Surrogate-model predictions

Formula; Symmetry; System; Theory; Remark; Result
wurtzite GaN; P63mc; interstitial Cu next to interstitial H; ML-HSE06; shallow levels aren't counted; transition level (0/+2) above E_v 2.14 eV
4H-SiC; P63mc; P on Si's site next to Pt on C's site; estimated HSE06; shallow levels aren't counted; double donor level (+1/+2) below E_c 2.33 eV
m-HfO2; -; As-Mn pair (As_Hf–Mn_i); ML-predicted HSE06; shallow levels aren't counted; transition level (-4/-3) above E_v 5.32 eV
corundum Al2O3; -; He hopping between interstitial positions, q=+2; ML-estimated r2SCAN; -; migration barrier 3.06 eV
diamond-cubic Ge; -; Ga-Sb pair (Ga_Ge–Sb_Ge); ML-estimated HSE06; -; pairing energy (positive means attraction) for Ga_Ge′ + Sb_Ge^• -> (Ga_Ge-Sb_Ge)^× 0.44 eV
diamond (C); -; Ge-Li pair (Ge_C–Li_i); ML-HSE06; shallow levels aren't counted; donor level (0/+1) above E_v 4.19 eV
alpha-quartz SiO2; P3221; F on O's site next to Fe on Si's site; estimated HSE06; -; pairing energy (positive means attraction) for F_O^• + Fe_Si^× -> (F_O-Fe_Si)^• 0.82 eV
h-BN; P63/mmc; Si on N's site next to interstitial F; ML-estimated HSE06; -; pairing energy (positive means attraction) for Si_N^•• + F_i^• -> (Si_N-F_i)^••• 3.4 eV
bixbyite In2O3; -; Sb-Co pair (Sb_In–Co_i); ML-predicted HSE06; shallow levels aren't counted; double donor level (+1/+2) above E_v 2.47 eV
diamond-cubic Si; -; Ti hopping between interstitial positions, q=+2; ML-estimated r2SCAN; -; migration barrier 1.52 eV
Hf1 O4 Zr1; Pc, No. 7; Ge-Sr pair (Ge_Hf–Sr_Hf), alloy with ordered site occupancy; ML-HSE06; shallow levels aren't counted; transition level (-4/-2) above E_v 4.62 eV